According to ML-DFT-r2SCAN, Sr3CaPu2N6 [C2/m] has a predicted band gap of 0.3 eV.

According to ML-DFT-r2SCAN, a-(SiO2)0.598(Ta2O5)0.22(HfO2)0.183 (remark: a learned potential made the glass) has a static dielectric constant of 9.

According to ML-DFT-r2SCAN, Y5Si3 on CdSe(0001) has an interface energy of -1.7 J/m².

According to ML-DFT-r2SCAN, SnBa2Ge2B12 [P2_1, no. 4] has a static dielectric constant of 15.